MgZrPt2Ti2 (space group I-42d) by ML-r2SCAN → imaginary part of the dielectric constant due to interband transitions at 1.5 eV 29.2
YV₆Zn₆ (space group Immm) by ML-r2SCAN → imaginary part of the dielectric constant due to interband transitions at 1.5 eV 28.4
TiTa₃Nb₃ (space group P2₁/m) by ML-r2SCAN → imaginary part of the dielectric constant due to interband transitions at 1.5 eV 13.4
IrPd₃Sn₄ (space group P4/mmm) by ML-r2SCAN → imaginary part of the dielectric constant due to interband transitions at 1.5 eV 20.3
ScZr₂As (space group P4/mmm) by ML-r2SCAN → imaginary part of the dielectric constant due to interband transitions at 1.5 eV 24.3
TbPd₂Sb₂ (space group P4/nmm) by ML-r2SCAN → imaginary part of the dielectric constant due to interband transitions at 1.5 eV 17.7
La₄YAl₃InIr₂ (space group P3m1) by ML-r2SCAN → imaginary part of the dielectric constant due to interband transitions at 1.5 eV 24.6
MgScPdZn (space group F4̄3m) by ML-r2SCAN → imaginary part of the dielectric constant due to interband transitions at 1.5 eV 6.09